# Properties predicted by machine learning for known or invented materials (not calculations)

- AlSb0.4375As0.5625/In0.3125Ga0.6875As0.875Sb0.125, (001) orientation, at the in-plane lattice constant of InP: ML-HSE06 + SOC (remark: this method failed a lab check) barrier height for electrons going from AlAs0.5625Sb0.4375 to In0.3125Ga0.6875As0.875Sb0.125 -0.78 eV
- BaZrO3 (100) with a CsGeI3 (11-20) overlayer: ML-r²SCAN+rVV10 (remark: this method failed a lab check) work of interfacial separation 0.27 J m-2